Estimates from a network trained on simulations for real and hypothetical materials (not first-principles results)

Compound & Symmetry & Case & Functional & Remark & Result \\
\hline
Ba3NiO4 & R-3c & O migration by the interstitial mechanism, charge: -2, path: the easiest & ML-r2SCAN on a learned potential's paths & - & migration energy ΔE$_m$ 1.06 eV \\
Ca$_5$Ga$_6$O$_{14}$ & Cmc2$_1$, orthorhombic & F$_{\mathrm{O}}$ center & ML-r2SCAN with HSE06 band edges & further charges may be stable & donor level (+/0) above E$_v$ 4.30 eV \\